compound; space group; theory; remark; result
Ti0.67Bi0.2Nb0.13O1.965 glass; -; ML-r2SCAN; a learned potential made the glass; static dielectric constant 32
CaSi2O5; Pbam; ML-r²SCAN+D4; -; formation energy -3.1 eV/atom